Machine-learning estimates, not calculations

When silver incorporated on the lanthanum sublattice neighboring beryllium incorporated on the lanthanum sublattice (AgLa–BeLa) in A-type La2O3 is calculated with estimated HSE, the binding energy of the complex (positive means attraction) for Ag_{La}× + Be_{La}′ ⇌ (Ag_{La}-Be_{La})′ is 0.73 eV.
When chlorine incorporated on the oxygen sublattice neighboring rhenium incorporated on the zirconium sublattice (ClO–ReZr) in baddeleyite (ZrO2) is calculated with surrogate HSE, the binding energy of the complex (positive means attraction) for neutral pair from neutral constituents is 0.95 eV.
When carbon incorporated on the nitrogen sublattice neighboring calcium incorporated on the gallium sublattice (CN–CaGa) in α-GaN is calculated with estimated HSE, the binding energy of the complex (positive means attraction) for C_{N}× + Ca_{Ga}× ⇌ (C_{N}-Ca_{Ga})× is 0.76 eV.
We ran ML-HSE on C on Si's site next to Ca on Si's site in β-Si3N4 (space group P63/m) and found that its binding energy of the complex (positive means attraction) for C_{Si}× + Ca_{Si}× ⇌ (C_{Si}-Ca_{Si})× is 1.8 eV.
When silicon incorporated on the tungsten sublattice neighboring a tungsten monovacancy (SiW–VW) in 2H-WSe2 is calculated with surrogate HSE, the binding energy of the complex (positive means attraction) for Si_{W}′′ + V_{W}′ ⇌ (Si_{W}-V_{W})′′′ is 0.06 eV.
When substitutional indium neighboring a vanadium interstitial in c-Si is calculated with surrogate HSE, the binding energy of the complex (positive means attraction) for neutral pair from neutral constituents is 1.54 eV.
We ran ML-HSE on P on Si's site next to a vacancy of C in 4H-SiC (space group P63mc) and found that its binding energy of the complex (positive means attraction) for P_{Si}• + V_{C}•• ⇌ (P_{Si}-V_{C})••• is -0.62 eV.
We ran ML-predicted HSE on sulfur incorporated on the oxygen sublattice neighboring the oxygen self-interstitial (S_{O}–O_{i}) in beta-Ga2O3 and found that its binding energy of the complex (positive means attraction) for Fermi level at the host's own trapped hole's level is 1.26 eV.